Estimates, from a fitted model

ML-estimated highest optical phonon frequency [cm⁻¹]
Te0.05W0.95O1.97 | 726
Sn(CoTe2)2 | 225
Na2Ga2Ti3O10 | 842
KNSiTe [Pnma] | 1228
Nd2MnCoO6 | 627
Ag2ZnAs2O7 | 908
K2RbH4F7 | 1634
Na0.01K1.99O2 | 772
GeSb | 214
Na4GeBr6 | 196
Zn0.38Mn2.62O4 | 671
Gd1.96Ga6.04O12 | 772
Er0.16TiFeBi0.84PbO6 | 717
Ni6TeAsP2 | 390
Tm2CuO4 | 616
RbC1.9N3O0.1 | 2384